{"compound": "Ti8Mn10Fe2Si6B", "space_group": "P2/m", "method": "ML-r²SCAN", "electron-phonon resistivity at 300 K [micro-ohm cm]": 100}
{"compound": "KC6O3BrH2I2", "space_group": "P-1", "system": "K migration by the vacancy mechanism, charge: 1, path: the easiest", "method": "ML-r2SCAN+rVV10 on a learned potential's paths", "Em [eV]": 0.55}
{"compound": "(La,Ti)Ox-inserted amorphous SiO2/HfO2 (inserted cations: 50% La, 50% Ti)", "method": "ML-r²SCAN", "remark": "a learned potential made the glass; this method failed a lab check; the HfO2 is largely crystalline", "Vt shift [V]": -0.355}
{"compound": "Ir1 O12 Pd1 Sr5 W1", "space_group": "P-1", "method": "ML-PBEsol+U", "static εr": 27.7}
{"compound": "Fe1 Ga1 O4 Sr1", "space_group": "P42/mcm", "system": "(110) surface", "method": "an ML model of the study of adsorption in HSE06+D4 (starting from r2SCAN's structures)", "E_ads of OH (HSE06+D4) [eV]": 0.38}
{"compound": "B6 Mn3 Mo6 O28", "space_group": "R-3m", "method": "ML-HSE06", "electronic part of the relative permittivity (εel)": 4.47}
{"compound": "SrCoTeO5", "space_group": "C2/c", "method": "ML-r²SCAN", "E_f [eV per atom]": -1.78}
{"compound": "Cd1 F32 Ge15", "space_group": "P1", "system": "(11-3) surface", "method": "ML-r²SCAN", "valence band maximum below the vacuum level [eV]": 6.89}
{"compound": "O2 Th1", "space_group": "P21/c", "method": "ML-r²SCAN", "electronic part of the relative permittivity (εel)": 4.48}
{"compound": "Cd1 Hf1 O6 Tb2", "space_group": "R3", "method": "ML-r²SCAN", "average electron effective mass [m₀]": 0.48}
{"compound": "Ba2 Ga3 Mg1 Pd4", "space_group": "P-4m2", "method": "ML-r²SCAN", "intraband plasma frequency [eV]": 4.22}
{"compound": "In1 Rh2 Te2", "space_group": "P4/mbm", "method": "ML-r²SCAN", "electron-phonon resistivity at 300 K [micro-ohm cm]": 67}